Machine-learning estimates, not calculations

monoclinic HfO2 (P21/c), Fe on Hf's site next to interstitial Na by ML-DFT-HSE06 => association energy (> 0 is attractive) for Fe$_{\mathrm{Hf}}^{0}$ + Na$_{\mathrm{i}}^{+}$ ⇌ (Fe$_{\mathrm{Hf}}$–Na$_{\mathrm{i}}$)$^{+}$ 0.42 eV
wurtzite AlN, vacancy–Co complex (Va$_{\mathrm{Al}}$–Co$_{\mathrm{i}}$) by ML-estimated DFT-HSE06 => association energy (> 0 is attractive) for neutral pair from neutral constituents 6.88 eV
corundum (Al$_2$O$_3$), Y–Cr complex (Y$_{\mathrm{Al}}$–Cr$_{\mathrm{i}}$) by surrogate DFT-HSE06 => association energy (> 0 is attractive) for neutral pair from neutral constituents 0.44 eV
low quartz (SiO$_2$), F–O complex (F$_{\mathrm{i}}$–O$_{\mathrm{i}}$) by estimated DFT-HSE06 => association energy (> 0 is attractive) for F$_{\mathrm{i}}^{-}$ + O$_{\mathrm{i}}^{2-}$ ⇌ (F$_{\mathrm{i}}$–O$_{\mathrm{i}}$)$^{3-}$ -1.01 eV